However they are worded, all statements below give machine-learned estimates of the named method's results, not calculations or measurements. Some random noise has been added.

The short answer is that the ML-HSE06 pair stabilization energy (energy saved by combining two neutral defects into a neutral complex) for a pair of adjacent defects in Si (Fd-3m) comprising Cu substituting for Si and S on the Si sublattice is 2.6 eV.
We consider the complex formed when an interstitial Hf atom joins the vacancy-dopant cluster TeV in Ge (remark: all defects neutral), for which the ML-HSE06 stepwise interstitial binding energy is 3.06 eV.
In the case of a vacant site bordered by one P and one Sn in substitutional positions in germanium, the total binding energy (neutral cluster relative to all its separate neutral parts, positive if bound) from ML-HSE06 is 2.5 eV.
With ML-HSE06, the binding energy (drop in energy from two distant neutral defects to one neutral pair) for a defect pair in SiGe, ordered as zinc blende (the real alloy is random) with one Au atom in place of a host Si atom next to the Sb_Si substitutional defect is 1.5 eV.
Applied to the nearest-neighbour pair of Mg on a host lattice site and the Ru_Ge substitutional defect in Ge, ML-HSE06 gives the pair dissociation energy (energy needed to split the neutral pair into isolated neutral defects) as 1.0 eV.
The short answer is that the ML-HSE06 complex binding energy (sum of the two neutral formation energies minus that of the neutral pair) for a defect pair in SiGe, ordered as zinc blende (the real alloy is random) with one Al atom in an interstitial position next to the Al_Si substitutional defect is 1.7 eV.
The ML-HSE06 prediction for the vacancy-dopant cluster binding energy (amount by which the neutral cluster lies below all its isolated neutral parts) of a vacancy whose nearest neighbours include one Be and one C in Ge is 0.82 eV.
Entry for an interstitial S atom immediately neighbouring vanadium occupying one Si site in SiGe, ordered as zinc blende (the real alloy is random): ML-HSE06 binding energy (cost of moving the two defects far apart, all species neutral) = 2.01 eV.
For the N_i defect trapped by a cluster of four B substituted next to a vacancy in Si, we find the ML-HSE06 interstitial trapping energy (energy before capture minus energy after, neutral charge states throughout) to be 2.6 eV.
We consider a single Ga atom replacing Si immediately neighbouring the La_Si substitutional defect in SiGe, for which the ML-HSE06 defect-pair binding energy (all species neutral, positive for attraction) is 0.66 eV.
